Q: What does ML-r²SCAN+rVV10 shifted to the HSE06 gap give for C16H13BrFN3O2Te (P-1)?
A: The long-wavelength Δn is 0.51.

Task: estimate the ML-r²SCAN result for Cs2MoS4 (P2).
Answer: electronic band gap at the r2SCAN level without SOC 1.70 eV

Task: estimate the ML-r²SCAN result for CuGa6Al (C2/m).
Answer: shear wave velocity 2.01 km s⁻¹

Q: What does ML-r²SCAN give for La2AlSbO7 (Imma)?
A: The polaron-renormalized electron effective mass is 0.72 m₀.